# Neural-network predictions (not calculations)

Q: What does ML-r2SCAN give for the (100) surface of BeMnSiO4(OH) in P21/c (from the bulk band edges)?
A: The ionization potential (IP) is 6.26 eV.

Task: estimate the ML-HSE06 result for the (001) surface plane of CuLa2O14S2Te2 in P-1 (from the bulk band edges).
Answer: ionization potential (IP) 8.05 eV

Q: What does ML-r2SCAN give for the (110) surface plane of Mg3Ta2O8 (magnesium tantalum oxide) in C2/m (from the bulk band edges)?
A: The ionization potential (IP) is 6.76 eV.

Task: estimate the ML-r2SCAN+rVV10 result for the (10-11) surface plane of CsHoS2 (cesium holmium sulfide) in R-3m (from the bulk band edges) (remark: 4f levels left out).
Answer: ionization potential (IP) 4.20 eV

Q: What does ML-HSE06 give for the (010) surface plane of C3Ca4O3 in Pca2_1 (from the bulk band edges)?
A: The ionization potential (IP) is 3.96 eV.

Q: What does ML-HSE06 give for the (110) surface plane of indium pyrosilicate in C2/m (from the bulk band edges)?
A: The ionization potential (IP) is 8.63 eV.

Task: estimate the ML-HSE06 result for the (10-2) surface plane of NaNd2OsO6 (sodium neodymium osmium oxide) in P2_1/c (from the bulk band edges) (remark: 4f levels left out).
Answer: ionization potential (IP) 3.88 eV

Q: What does ML-r2SCAN give for the (001) surface of CaPbSe3 in Pnma (from the bulk band edges)?
A: The ionization potential (IP) is 5.15 eV.